{"formula": "DyNO4", "sg": "C2/c", "case": "at 300 K", "xc": "ML-r²SCAN", "lattice thermal conductivity without isotope scattering [W/mK]": 4.1}